Estimates, from a fitted model

ML-estimated band gap [eV]:
Sn₀.₉₇In₀.₀₃Te, 0.24
NbCuO2, 1.19
Rb₀.₀₆Na₀.₉₄FeS₂, 1.22
NaNd(SeO₃)₂, 4.70
LiRb3O2, 2.81
C₄H₁₉Cs₁₉Zn₇N₄Se₁₉, 2.78
Cd0.97Zn0.03Cr2S4 (Fd-3m), 1.61
Ba2Zr1.5Mn4.5BCl17, 3.69
Sr₀.₉₉Ca₀.₀₁AgP, 1.14
GdH₂BrO₅, 4.95
Ta₃Cl₈, 1.24
BeAg2SnS4, 2.29
Hg₀.₈₉Zn₀.₁₁S, 1.27
Ge₂BiSbTe₅, 0.39
SbRb(PSe₄)₂, 1.83
Ba2Mn3Tm4Zn12Te23, 1.12
CeCsSe₄, 1.55
ScBr₃, 3.95
GeSb2Se6, 1.23
Ba0.495Zn0.005In2.25Ag0.25Te4, 0.85
Cd₀.₉₆Mg₀.₀₄Zn₄SeTe₄, 2.01
Ti₀.₉Mn₀.₁H₃CO₅, 3.28
Al₁.₈₈Ga₀.₁₂O₃, 8.22
RbCd₄In₅S₁₂, 2.34
BaCuSbTe₃, 0.83
KCrV1.8P0.2O7, 1.90
KH₃Si₂O₆, 7.23
Fe₀.₉Cr₀.₁PSe₃, 1.21
CaCuSF, 3.23
CuMn₀.₁₅S₃ScSr₀.₈₅, 1.99
NdSb₀.₂₁Te₁.₇₉, 0.56
AgCdAs, 0.16